Ru1 S2 (space group #205); ML-DD-r2SCANH with spin-orbit coupling; predicted Eg: 1.30 eV
Ca2 K1 Te4 Y1 (space group #65); ML-r2SCAN+rVV10; electron effective mass m*: 0.45 m₀
C1 La2 Se1 (space group #166); ML-r2SCAN meta-GGA; unscreened plasma frequency: 0.45 eV
orthorhombic KH₂PO₄(210) surface; ML-r2SCAN meta-GGA; E_surf: 0.34 J/m²